These calculated values have been blurred a little, so none is exact

- polar orthorhombic HfO2, W on Hf's site: approximate HSE06 transition level above valence band (-1/-3) 5.13 eV
- Cu2O (Pn-3m), Zn_Cu-Zn_Cu complex: approximate HSE06 (remark: the host may rearrange around Zn_Cu–Zn_Cu(-1)) 0/-1 thermodynamic level (from VBM) 2.27 eV
- fluorite CaF2, vacancy on the Ca site next to a V_F vacancy: approximate HSE06 (0/-1) level measured from the valence band maximum 1.47 eV
- α-Al2O3 (R-3c), nearest-neighbour pair of an empty O lattice site and the Si-on-Al substitution: approximate HSE06 (remark: Si_Al–v_O can rearrange into a lower defect) transition level above valence band (+3/+2) 2.89 eV
- A-La2O3, one H atom in an interstitial position adjacent to N at a site normally held by O: approximate HSE06 (remark: N_O–H_i(+5) may not be converged; the host may rearrange around N_O–H_i(+2)) (+5/+2) level measured from the valence band maximum 1.58 eV
- cubic BN, 1NN complex of a vacant B site with the Mg-on-B substitution: approximate HSE06 (remark: Mg_B–v_B can rearrange into a lower defect) transition level above valence band (-1/-2) 3.05 eV
- rock-salt MgO, V_O-V_O pair: approximate HSE06 ε(+4/+3) referenced to the valence band edge 1.41 eV
- 4H-SiC (P63mc), Ga on the Si site next to Si at a C site: approximate HSE06 (remark: Ga_Si–Si_C can rearrange into a lower defect) ε(0/-1) referenced to the valence band edge 1.86 eV
- HfZrO4 (Pc), La substituting for Zr in the first coordination shell of one Ta atom in place of a host Hf atom, an ordered alloy: approximate HSE06 transition level above valence band (+1/0) 0.8 eV
- C (Fd-3m), single C vacancy as a nearest neighbour of the As-on-C substitution: approximate HSE06 ε(0/-1) − E_V 1.11 eV
- zinc-blende CdTe, Ag on Cd's site next to P on Te's site: approximate HSE06 ε(-1/-2) − E_V 0.4 eV
- cubic BAs, As_B-As_B complex: approximate HSE06 (remark: at or just beyond a band edge in HSE06) transition level above valence band (0/-1) 1.69 eV
- InGaZnO4 (P2/m), Mg_Zn-V_Zn pair, an ordered alloy: approximate HSE06 (remark: the host may rearrange around Mg_Zn–v_Zn(+1); a lower state of Mg_Zn–v_Zn(+1) may be missing) location of ε(+1/-2) above the valence band edge 0.68 eV
- zinc-blende ZnTe, P on Te's site next to a vacancy of Zn: approximate HSE06 (remark: P_Te–v_Zn can rearrange into a lower defect) -2/-3 level, VBM-referenced 1.9 eV
- silicon, nearest-neighbor pair of a tin atom occupying a silicon site and selenium at a silicon site: approximate HSE06 +1/0 level, VBM-referenced 0.77 eV
- germanium, substitutional S on the Ge site in the first coordination shell of an empty Ge lattice site: approximate HSE06 transition level above valence band (0/-1) 0.42 eV
- wurtzite ZnO, nearest-neighbor pair of N at an O site and substitutional F on the O sublattice: approximate HSE06 (remark: F_O–N_O(+5) has rearranged away from the named sites; F_O–N_O(+5) may not be converged) ε(+5/+1) above the valence band maximum -0.24 eV
- bixbyite Sc2O3, Si atom occupying a Sc site next to an extra, interstitial H atom: approximate HSE06 0/-2 level, VBM-referenced 5.5 eV